Calculated results with some random noise added

A Zr atom occupying a Hf site in monoclinic HfO2 was studied in approximate HSE06, where its ε(0/-1) above the valence band maximum equals 5.41 eV.